Machine-learning estimates, not calculations

Crystal; Functional; Remark; Ideal work of separation (W_sep) [J/m^2]
P6/mmm LaGa2(10-11) on Fm-3m TaC(100); estimated r²SCAN+rVV10; -; 1.55
Pm-3m CsBr(100) on I-43m Ca4Al6O13(100); estimated r²SCAN+rVV10; -; 0.55
Fm-3m Cu(111) on Ccce AuSn4(001); estimated r²SCAN+rVV10; -; 1.95
P63/mmc Mg(10-11) on P4/nmm Ta2Se(001); estimated r²SCAN+rVV10; -; 0.59
Fd-3m LiGa(100) on R-3m Ca2AsI(10-14); estimated r²SCAN+rVV10; this method failed a lab check: work of separation; 0.84
P-31c Ti3O(0001) on P-3m1 Ta2C(10-10); estimated r²SCAN+rVV10; -; 7.35
P63/mmc Zn(0001) on P6422 TaSi2(0001); estimated r²SCAN+rVV10; -; 2.22
Cmmm BiTi8O7(010) on Fddd TiSi2(111); estimated r²SCAN+rVV10; -; 1.45